Ca2BaNi9 [R-3m] / ML-r²SCAN / E-modulus: 123 GPa
Zr2Pt2Se3S3 [R-3] / ML-r2SCAN+rVV10 / E-modulus: 47.7 GPa